Neural-network predictions for known or invented materials (not first-principles results):

Calculations on CuPd2Au4 [C2/m] with ML-DFT-r2SCAN yield a Poisson's ratio σ of 0.40. With ML-DFT-r2SCAN, we obtain for La5Sn3Se [P63/mcm] an elastic modulus c13 of 33 GPa.